Machine-learning estimates, not calculations

We ran surrogate HSE on a silver–fluorine defect pair (AgHf–FO) in o-hafnium dioxide in Pca2<sub>1</sub> and found that its complex binding energy (Ag<sub>Hf</sub>′′ + F<sub>O</sub><sup>•</sup> ⇌ (Ag<sub>Hf</sub>–F<sub>O</sub>)′, isolated defects minus complex) is 1 eV.